These calculated values have been blurred a little, so none is exact

compound & space group & system & functional & remark & result \\
\hline
In2O3 & - & vacancy-assisted C on O sites (with V_O), q = 0, bixbyite & approximate r2SCAN & r2SCAN's barrier changed by -0.36 eV from the smaller supercell to the larger, so it may not be converged in the cell's size & migration barrier (at least along [1 1 1]) 2.11 eV \\
YF3 & Pnma & migration of interstitial Sb, orthorhombic, charge +3 & approximate r2SCAN & - & migration barrier (along [0 1 0]) 1.65 eV \\
InP & F-43m & arsenic migration by the interstitial mechanism, zinc-blende, charge +1 & approximate HSE06 & The lowest form's or the saddle's largest moves, in the smaller cell and then in HSE06, add up to over 0.8 Å, so HSE06's value is less sure & hopping barrier for long-range diffusion (in all three dimensions) 0.86 eV \\
Si & Fd-3m & interstitial Ti atom, q = 0, diamond-cubic, unpaired electrons: 2 & approximate r2SCAN & - & hopping barrier for long-range diffusion (in all three dimensions) 2.46 eV \\
ZnTe & F-43m & mobile interstitial Sn carrying total charge +2, zinc-blende & approximate r2SCAN & - & activation energy for migration (in all three dimensions) 1.16 eV \\
zircon-type hafnium(IV) silicate & I4$_{1}$/amd, No. 141 & vanadium hopping between interstitial positions, q = +2, unpaired electrons: 3 & approximate r2SCAN meta-GGA & - & migration barrier E$_{m}$ in the [0 0 1] direction 1.07 eV \\
ZrO2 & P21/c & Fe migration by the interstitial mechanism, monoclinic, charge 0, unpaired electrons: 2 & approximate r2SCAN & - & long-range migration barrier (within the (1 0 0) plane) 1.94 eV \\
bcc Mo & - & substitutional Sn on the Mo sublattice diffusing with a Mo vacancy & approximate r2SCAN & - & energy barrier for diffusion (excluding formation) (in all three dimensions) 1.77 eV \\